Li2Ta2CrW2O15 has an ML-estimated bandgap of approximately 3.1 eV.
Per our discussion, Ca0.9Sr0.1Pt3P has an ML-estimated Debye temperature of 215 K.